Machine-learning estimates, not calculations

I-42d CuBS2(101) on a Pnna GeAsSe(001) substrate by ML-r²SCAN+rVV10 → work of separation 0.45 J/m²
P6/mmm VB2(10-12) on Fm-3m GeTe(111) by ML-r²SCAN+rVV10 (remark: this method failed a lab check: work of separation) → work of separation 2.39 J/m²
P6_3/mmc Zn(10-10) on a Pmc2_1 AlGaN2(100) [wurtzite (11-20)] substrate by ML-r²SCAN+rVV10 (remark: this method failed a lab check: work of separation) → work of separation 1.39 J/m²
Fd-3m YIr2(110) on R-3m Ti5Al2C3(0001) by ML-r²SCAN+rVV10 → work of separation 4.8 J/m²
Pm-3m YZn(100) on Pm-3m CsCl(100) by ML-r²SCAN+rVV10 (remark: this method failed a lab check: work of separation) → work of separation 0.71 J/m²
Fm-3m Pt(110) on a Fm-3m Co2MnGe(110) substrate by ML-r²SCAN+rVV10 → work of separation 4.62 J/m²
I4/mcm Hf2Si(001) on Pm-3m MgAg(100) by ML-r²SCAN+rVV10 → work of separation 3.01 J/m²
Fd-3m Gd2Ti2O7(110) on Fm-3m Rb2TeCl6(110) by ML-r²SCAN+rVV10 → work of separation 0.55 J/m²